Properties predicted by machine learning for possibly hypothetical materials

ML-r2SCAN with HSE06 band edges run on Au₃Cu on an O-terminated diamond(110) substrate (remark: this method failed a lab check) finished: electron barrier = 2.95 eV
ML-DFT-r2SCAN run on amorphous silicon aluminum oxynitride (Al/(Si+Al) = 0.38, N/(N+O) = 0.06) (remark: a learned potential made the glass) finished: formation energy = -2.83 eV/atom
ML-r2SCAN+rVV10 with HSE06 band edges run on GdGaO₃(100)/LaInO₃(001) heterojunction (remark: 4f levels left out) finished: valence offset (film less substrate) = -0.67 eV
ML-optB86b-vdW run on tetragonal Cs-Mg-Bi compound CsMgBi (space group P4/nmm, no. 129) finished: energy of formation = -0.51 eV per atom
ML-DFT-r2SCAN run on NaWSi2 (space group P21/m), neutral Na vacancy, Na-rich finished: defect formation energy = 1.02 eV
ML-DFT-r2SCAN run on (110)-oriented cubic La₂Sr₃Ge₃O₁₂ surface (space group Ia3̄d, no. 230), from the bulk band edges finished: ionization potential = 5.53 eV
ML-r2SCAN+rVV10 with HSE06 band edges run on AlPO₄(0001)/SiSe₂(100) heterojunction finished: valence offset (film less substrate) = -2.17 eV
ML-DFT-r2SCAN run on cubic Fe-Sn compound Fe₃Sn (space group Fm3̄m, no. 225), neutral missing iron atom (VFe), Fe-rich finished: defect formation energy = 0.07 eV
ML-r2SCAN+rVV10 run on cubic Mo₆Rb₃KSe₂S₆ (space group Pm3̄m, no. 221) finished: estimated band gap = 0.36 eV
ML-r2SCAN and r2SCAN+rVV10 run on monoclinic CuN₂H₆Br (space group C2/c, no. 15) finished: electronic permittivity = 3.18
ML-DFT-r2SCAN run on monoclinic TiTl₄Ir₃O₁₄ (titanium thallium iridium oxide) (space group P2, no. 3), (101̄)-oriented surface finished: adsorption energy of F by r2SCAN = 0.27 eV
ML-DFT-HSE06 run on Ag2Al2Te3S (space group C2), Al vacancy (remark: further charges may be stable) finished: transition level above valence band (0/-1) = 0.59 eV